Surrogate-model predictions

formula; case; functional; migration barrier [eV]
quartz-type GeO2; interstitial P carrying total charge +3; surrogate r2SCAN; 1.69